Estimates, from a fitted model

# ML-estimated fundamental gap [eV]; ML-estimated bulk modulus [GPa]; ML-estimated thermal conductivity [W/(m K)]; ML-estimated Young modulus [GPa]
CdBiBr0.94I0.06O2 = 2.79, 47, 1.02, 54
K0.92Na0.08BiO2 = 2.74, 31, 1.27, 44.1
PSI = 2.31, 13, 2.05, 21.6
R-3m B0.92O0.08 = 2.64, 220, 51, 453
LiF2 = 3.22, 34, 3.31, 48.1
N0.99Bi0.01 = 6.57, 3.2, 1.53, 4.37
Ca3Lu2Si2Hg2S12 = 2.90, 55, 0.75, 65
FeCe2S4 = 1.27, 73, 1.59, 87
NaGeAsS4 = 2.46, 20, 1.19, 27.5
Ta0.5Hf0.35N0.5O1.65 = 2.54, 190, 3.42, 228
LiBS2 (lithium metathioborate) = 4.09, 56, 9.0, 66
LiY3O5 = 5.77, 120, 2.95, 160
Li0.82K0.2MnO2 = 2.11, 110, 3.42, 159
Cd3Sb1.27P0.73 = 0.26, 50, 1.08, 42.1
Li0.92Na0.08FeP2O7 = 2.62, 67, 3.96, 111
As2Se5 (diarsenic pentaselenide) = 1.80, 14, 1.33, 24.8
Sr3MgGe2O8 = 5.38, 100, 2.69, 142
CoNd3O6 = 2.25, 140, 2.30, 151
Li0.7K0.3ZnP = 1.98, 51, 4.36, 102
Na3Ni2S4 = 0.86, 36, 2.12, 44.4
Hg0.95Ni0.05Cl = 2.87, 22, 0.439, 21.4
KLa2TaO6 = 4.62, 90, 1.96, 117
BaGa4Ti4O15 = 3.46, 160, 1.88, 196
Na2MgTe2 = 2.94, 23, 1.27, 26.4
ZnO0.91F0.09 = 3.44, 130, 11.7, 109
Cd4Sb0.06As1.94Br3 = 1.90, 33, 0.80, 34.5
KYSiSe4 = 2.72, 25, 1.16, 33.8
C4N4O3 = 4.26, 7.4, 3.85, 10.9
Ga(InS2)3 = 2.55, 46, 1.39, 54
YbAgPb3Se2S3 = 0.87, 49, 0.61, 54
Ba0.5Eu0.001Br1.499I = 2.32, 14, 0.498, 15.4
Na6PS5Cl = 3.43, 27, 1.05, 31.7